Properties predicted by machine learning for possibly hypothetical materials (not simulated directly).

ML-r2SCAN+rVV10 run on glassy Ti0.59W0.41O2.41 (remark: a learned potential made the glass) finished: Young's modulus = 65 GPa
ML-r2SCAN+rVV10 run on glassy La0.55Nb0.45O1.95 (remark: a learned potential made the glass) finished: Young's modulus = 77 GPa